Throughout this document, values are a machine-learned model's estimates of what the named functional would produce, not calculations or measurements. Some random noise has been added.

Density functional theory with ML-predicted HSE06 hybrid DFT puts the association energy (neutral defects, positive means attraction) for C on O's site next to Sr on Zr's site in HfZrO4 (Pc, an ordered alloy) at about 2.4 eV.
The value we adopt for the ML-predicted HSE06 hybrid DFT complex binding energy for neutral pair from neutral constituents (positive means attraction) of a copper–chromium defect pair (Cuᵢ–Crᵢ) in 4H-SiC (#186) is 1.3 eV.
Checked the ML-predicted HSE06 hybrid DFT binding energy (positive if they attract) (between neutral defects) for the $\mathrm{H_{O}}$–$\mathrm{Fe_{i}}$ pair in monoclinic Ga$_2$O$_3$ and got 1.5 eV.
The ML-predicted HSE06 hybrid DFT number for the pair binding energy for neutral pair from neutral constituents (energy released on pairing) of the lithium-carbon pair (LiZr–CZr) in monoclinic ZrO2 (P21/c, monoclinic) is 1.40 eV.
With ML-predicted HSE06 hybrid DFT, the binding energy for neutral pair from neutral constituents (> 0 is attractive) for Te on As's site next to interstitial F in CuAu-I ordered InGaAs2 (P-4m2, an ordered alloy) is 1.26 eV.
The ML-predicted HSE06 hybrid DFT result for the pair binding energy (energy of the isolated neutral defects minus that of the neutral pair) of a pair of adjacent defects in monolayer MoSe$_{2}$ comprising one nickel atom adsorbed on the sheet and an extra chromium atom on the monolayer is 1.8 eV.
System: the first-neighbour pair formed by the P_Se substitutional defect and one bismuth atom in place of a host W atom in monolayer WSe$_{2}$; functional: ML-predicted HSE06 hybrid DFT; defect binding energy (pair and separate parts all uncharged, positive means bound): 0.43 eV.
Based on ML-predicted HSE06 hybrid DFT, the binding energy (positive if they attract) (between neutral defects) for the boron-carbon pair (B_i–C_Te) in ZnTe (F-43m, cubic) is estimated at 4.74 eV.
Applied to the complex formed by a Ti-on-Zn substitution and a Se vacancy in cubic zinc(II) selenide, ML-predicted HSE06 hybrid DFT gives the E_bind (neutral defects, > 0 is attractive) as 0.9 eV.
In ML-predicted HSE06 hybrid DFT, the binding energy (neutral pair relative to its separate neutral parts, positive if bound) associated with the nearest-neighbour pair of one sodium atom adsorbed on the sheet and phosphorus occupying one W site in monolayer WS$_{2}$ is about 2.3 eV.
If ML-predicted HSE06 hybrid DFT is used for the magnesium-tin pair (MgGa–SnZn) in InGaZnO4 (P2/m, ordered arrangement of the alloy atoms), the resulting binding energy E_b (> 0 is attractive) for neutral defects is about 4.0 eV.
The entry for one silicon atom in place of a host Se atom and the C_Se substitutional defect on neighbouring sites in monolayer MoSe$_{2}$ records the ML-predicted HSE06 hybrid DFT pair binding strength (energy by which the neutral pair lies below its separate neutral constituents) as about 0.76 eV.
Next is a pair made of the Ga vacancy and Na at an interstitial site in gallium antimonide (GaSb), where ML-predicted HSE06 hybrid DFT puts the pairing energy for neutral defects (positive = bound) at about 1.25 eV.
ML-predicted HSE06 hybrid DFT | a Si–Li defect pair (Si_O–Li_i) in hexagonal La2O3 | pair binding energy for neutral defects (positive = bound) | about 2.8 eV
As for H on O's site next to Sb on O's site in alpha-quartz GeO2 (P3121), the association energy for neutral defects (isolated defects minus complex) with ML-predicted HSE06 hybrid DFT comes out at 0.3 eV.
